Within ML-r2SCAN+U, Ba6O18TaTe2V3 [No. 15] is found to have a highest Γ-point LO phonon wavenumber of 919 1/cm.